Surrogate-model predictions for real and hypothetical materials:

ML-r²SCAN+rVV10 run on tetragonal Sr3Ti2O7(001) on top of cubic YNi2(111) (remark: this method failed a lab check) finished: ideal work of separation (W_sep) = 2.02 J/m²
ML-r²SCAN+rVV10 run on tetragonal CuMnAs(100) on top of rhombohedral Sb2Te3(0001) (remark: this method failed a lab check) finished: ideal work of separation (W_sep) = 0.80 J/m²
ML-r²SCAN+rVV10 run on cubic MgAl2O4(110) on top of cubic Cs2ZrCl6(110) (remark: this method failed a lab check) finished: ideal work of separation (W_sep) = 0.46 J/m²
ML-r²SCAN+rVV10 run on hexagonal K3Bi(0001) on top of cubic HfO2(111) (remark: this method failed a lab check) finished: ideal work of separation (W_sep) = 0.29 J/m²
ML-r²SCAN+rVV10 run on orthorhombic LiC(101) on top of tetragonal MgGeAs2(110) (remark: this method failed a lab check) finished: ideal work of separation (W_sep) = 0.59 J/m²
ML-r²SCAN+rVV10 run on cubic Al(100) on top of rhombohedral KNdTe2(0001) (remark: this method failed a lab check) finished: ideal work of separation (W_sep) = 0.28 J/m²
ML-r²SCAN+rVV10 run on tetragonal AlInAs2(100) [zincblende (110)] on top of orthorhombic Sr3SiO(100) (remark: this method failed a lab check) finished: ideal work of separation (W_sep) = 1.35 J/m²
ML-r²SCAN+rVV10 run on monoclinic SrGeO3(11-1) on top of monoclinic BiVO4(010) (remark: this method failed a lab check) finished: ideal work of separation (W_sep) = 0.86 J/m²
ML-r²SCAN+rVV10 run on P2/c ScTaO4(110) on Fm-3m GeTe(111) (remark: this method failed a lab check) finished: ideal work of separation (W_sep) = 0.45 J/m²
ML-r²SCAN+rVV10 run on tetragonal InGaSb2(100) [zincblende (110)] on top of cubic RuSe2(100) (remark: this method failed a lab check) finished: ideal work of separation (W_sep) = 1.01 J/m²
ML-r²SCAN+rVV10 run on cubic HoAs(100) on top of cubic CaF2(110), coincidence cell 2 (remark: this method failed a lab check) finished: ideal work of separation (W_sep) = 0.75 J/m²
ML-r²SCAN+rVV10 run on monoclinic La2SiO5(010) on top of cubic Si(100) (remark: this method failed a lab check) finished: ideal work of separation (W_sep) = 1.15 J/m²
ML-r²SCAN+rVV10 run on cubic Na(110) on top of orthorhombic CaSnO3(001), coincidence cell 2 (remark: this method failed a lab check) finished: ideal work of separation (W_sep) = 1.37 J/m²
ML-r²SCAN+rVV10 run on F-43m ZnTe(110) on P213 PdGa(110) (remark: this method failed a lab check) finished: ideal work of separation (W_sep) = 1.24 J/m²
ML-r²SCAN+rVV10 run on hexagonal ZnO(10-10) on top of hexagonal InN(10-10) (remark: this method failed a lab check) finished: ideal work of separation (W_sep) = 1.81 J/m²
ML-r²SCAN+rVV10 run on tetragonal Ti5Te4(110) on top of orthorhombic PdSe2(001) (remark: this method failed a lab check) finished: ideal work of separation (W_sep) = 0.57 J/m²
ML-r²SCAN+rVV10 run on P63/mcm Zr5Al3C(10-10) on Fd-3m Ge(111) (remark: this method failed a lab check) finished: ideal work of separation (W_sep) = 2.52 J/m²
ML-r²SCAN+rVV10 run on cubic SrZrO3(100) on top of GaSe(0001) (P6_3/mmc) (remark: this method failed a lab check) finished: ideal work of separation (W_sep) = 0.38 J/m²
ML-r²SCAN+rVV10 run on tetragonal SrO2(001) on top of hexagonal GaN(11-20) (remark: this method failed a lab check) finished: ideal work of separation (W_sep) = 0.82 J/m²
ML-r²SCAN+rVV10 run on tetragonal AgGaS2(101) on top of hexagonal NdGa2(10-11), coincidence cell 2 (remark: this method failed a lab check) finished: ideal work of separation (W_sep) = 1.48 J/m²
ML-r²SCAN+rVV10 run on orthorhombic GeF2(101) on top of monoclinic Ga2O3(100) (remark: this method failed a lab check) finished: ideal work of separation (W_sep) = 0.55 J/m²
ML-r²SCAN+rVV10 run on Cmcm La3TaO7(100) on P-62m SrAs(10-10) (remark: this method failed a lab check) finished: ideal work of separation (W_sep) = 1.33 J/m²
ML-r²SCAN+rVV10 run on cubic Co2MnSn(100) on top of orthorhombic TiSi(001) (remark: this method failed a lab check) finished: ideal work of separation (W_sep) = 4.61 J/m²
ML-r²SCAN+rVV10 run on rhombohedral KSmS2(10-14) on top of cubic Cu(110), coincidence cell 3 (remark: this method failed a lab check) finished: ideal work of separation (W_sep) = 1.28 J/m²